At the ML-r²SCAN level, a (110)-oriented V₃Ga₄ surface [C2/m] shows a work function of 4.44 eV.
According to ML-r²SCAN, a (112̄3)-oriented V₄Rh₃ surface [P6/mmm] has a work function of 4.30 eV.
At the ML-r²SCAN level, a (0001)-oriented NaTi₂TaS₆ surface [P3̄1m] shows a work function of 2.78 eV.
According to ML-r²SCAN, a (111)-oriented Fe₂MgGe surface [Fm3̄m] has a work function of 3.39 eV.